Output of a DFT surrogate for possibly hypothetical materials (not first-principles results).

[ML-r2SCAN with HSE06's shift] Te₅₂S₂₅Ge₂₃ glass (remark: a learned potential made the glass; this method failed a lab check): estimated Tauc gap = 0.77 eV
[ML-r2SCAN with HSE06's shift] HfO₂-ZnO-GeO₂ glass (34 mol% ZnO and 30 mol% GeO₂, balance HfO₂) (remark: a learned potential made the glass; this method failed a lab check): estimated Tauc gap = 4.41 eV